Approximate values: calculated results with some random noise added.

Approximate HSE puts the pair binding energy (As(N)^{+1} + Be(Ga)^{0} + h⁺ -> (As(N)–Be(Ga))^{+2}, positive = bound) for As on N's site next to Be on Ga's site in wurtzite GaN (P63mc) (remark: As_N–Be_Ga can rearrange into a lower defect) at 2.0 eV.
The approximate HSE functional places the pair binding energy (V(Hf)^{-4} + V(O)^{+2} -> (V(Hf)–V(O))^{-2}, positive = bound) for a vacancy of Hf next to a vacancy of O in monoclinic HfO2 (P21/c) (remark: v_Hf(-4) may not be converged) at about 3.10 eV.
The value we adopt for the approximate HSE pair binding energy (Fermi energy at the valence band edge, positive = bound) of a C–Be defect pair (C(i)–Be(C)) in diamond (carbon) (remark: Be_C–C_i(+2) has rearranged away from the named sites) is 10.6 eV.
The pair binding energy (As(C)^{+1} + C(i)^{-1} -> (As(C)–C(i))^{0}, positive = bound) for a C–As defect pair (C(i)–As(C)) in diamond (carbon), according to approximate HSE, is 4.26 eV.
The table lists the approximate r²SCAN pair binding energy (B(C)^{-1} + S(C)^{+1} -> (B(C)–S(C))^{0}, positive = bound) for a S–B defect pair (S(C)–B(C)) in 4H-silicon carbide as 0.96 eV.
Note on Zn on Si's site next to Zn on Si's site in diamond cubic Si (Fd-3m): pair binding energy (Fermi energy at mid-gap, positive = bound) with approximate HSE is 1.02 eV.
With exchange and correlation described by approximate r²SCAN, the pair binding energy (O(N)^{+1} + Zr(Al)^{+1} -> (O(N)–Zr(Al))^{+2}, positive = bound) for O on N's site next to Zr on Al's site in wurtzite AlN (P63mc) is about -0.32 eV.
As for a vacancy–Al defect pair (V(Sc)–Al(Sc)) in cubic scandium oxide, the pair binding energy (Al(Sc)^{0} + V(Sc)^{0} -> (Al(Sc)–V(Sc))^{0}, positive = bound) with approximate HSE comes out at 0.6 eV.
Evaluating the pair binding energy (Fermi energy at mid-gap, positive = bound) for a Sn–Li defect pair (Sn(In)–Li(Zn)) in IGZO (P2/m, No. 10, ordered alloy structure) with approximate HSE gives about -0.05 eV.
[approximate r²SCAN] The pair binding energy (C(O)^{+2} + Y(Hf)^{-1} -> (C(O)–Y(Hf))^{+1}, positive = bound) for C on O's site next to Y on Hf's site in HfZrO4 (Pc, an ordered alloy) is about 0.8 eV.
For the pair binding energy (Al(Zn)^{+1} + Sn(In)^{+1} -> (Al(Zn)–Sn(In))^{+2}, positive = bound) of a Sn–Al defect pair (Sn(In)–Al(Zn)) in IGZO (P2/m, No. 10, ordered alloy structure), approximate r²SCAN yields about 0.0 eV.
When a H–Al defect pair (H(i)–Al(Zn)) in IGZO (P2/m, No. 10, ordered alloy structure) is treated with approximate HSE, the pair binding energy (Fermi energy at the valence band edge, positive = bound) is about -0.12 eV.
